Q: What does ML-DFT-r2SCAN give for tetragonal intermetallic NaBa4Cd3 (#123)?
A: The Im ε_inter at ħω = 0.5 eV is 58.

Task: estimate the ML-DFT-r2SCAN result for hexagonal intermetallic BaMg8Mo2Rh2 (#174).
Answer: Im ε_inter at ħω = 0.5 eV 66

Q: What does ML-DFT-r2SCAN give for BaCa2ZrTa2O (P-4m2)?
A: The Im ε_inter at ħω = 0.5 eV is 38.0.

Task: estimate the ML-DFT-r2SCAN result for monoclinic Ag6As4Ge3Mg8 (#12).
Answer: Im ε_inter at ħω = 0.5 eV 18.0

Q: What does ML-DFT-r2SCAN give for orthorhombic intermetallic Sc3Ru (#71)?
A: The Im ε_inter at ħω = 0.5 eV is 44.0.

Task: estimate the ML-DFT-r2SCAN result for orthorhombic terbium vanadium copper sulfide (Tb12V5Cu3S17) (#71).
Answer: Im ε_inter at ħω = 0.5 eV 23.3

Q: What does ML-DFT-r2SCAN give for La2SiC (R-3m)?
A: The Im ε_inter at ħω = 0.5 eV is 17.7.

Q: What does ML-DFT-r2SCAN give for tetragonal intermetallic SrCu2Ag2 (#139)?
A: The Im ε_inter at ħω = 0.5 eV is 49.

Q: What does ML-DFT-r2SCAN give for cubic intermetallic MgCaFe4 (#216)?
A: The Im ε_inter at ħω = 0.5 eV is 71.

Q: What does ML-DFT-r2SCAN give for Ca2Ni4PtZn3 (P-4m2)?
A: The Im ε_inter at ħω = 0.5 eV is 81.

Task: estimate the ML-DFT-r2SCAN result for monoclinic yttrium scandium sulfide (Y3Sc2S7) (#12).
Answer: Im ε_inter at ħω = 0.5 eV 3.26

Task: estimate the ML-DFT-r2SCAN result for Sc3V4Sb2Rh3 (P-3m1).
Answer: Im ε_inter at ħω = 0.5 eV 38.1

Q: What does ML-DFT-r2SCAN give for orthorhombic Cu2Fe3Rh4SrZn2 (#51)?
A: The Im ε_inter at ħω = 0.5 eV is 54.

Q: What does ML-DFT-r2SCAN give for rhombohedral intermetallic TmLu2Fe9 (#166)?
A: The Im ε_inter at ħω = 0.5 eV is 66.

Q: What does ML-DFT-r2SCAN give for rhombohedral AlCaPt4Si2 (#166)?
A: The Im ε_inter at ħω = 0.5 eV is 38.3.

Task: estimate the ML-DFT-r2SCAN result for monoclinic indium palladium germanide (In3Pd4Ge2) (#12).
Answer: Im ε_inter at ħω = 0.5 eV 77

Q: What does ML-DFT-r2SCAN give for Ge32SbSe31 (Pm-3m)?
A: The Im ε_inter at ħω = 0.5 eV is 17.8.

Q: What does ML-DFT-r2SCAN give for monoclinic intermetallic Pt2AgPd6 (#12)?
A: The Im ε_inter at ħω = 0.5 eV is 143.

Task: estimate the ML-DFT-r2SCAN result for orthorhombic CuPt4ScSmZn3 (#47).
Answer: Im ε_inter at ħω = 0.5 eV 81

Q: What does ML-DFT-r2SCAN give for monoclinic CaMn2Rh4ScSn (#8)?
A: The Im ε_inter at ħω = 0.5 eV is 48.

Task: estimate the ML-DFT-r2SCAN result for Hf2Al12Fe17Cu5 (C2/m).
Answer: Im ε_inter at ħω = 0.5 eV 82

Task: estimate the ML-DFT-r2SCAN result for Ta3V3Zn2Ge (Pmc21).
Answer: Im ε_inter at ħω = 0.5 eV 75

Q: What does ML-DFT-r2SCAN give for orthorhombic intermetallic Y18Nb15Ni2Pd (#71)?
A: The Im ε_inter at ħω = 0.5 eV is 91.

Q: What does ML-DFT-r2SCAN give for La4Y4AlGa16Ir7 (Amm2)?
A: The Im ε_inter at ħω = 0.5 eV is 62.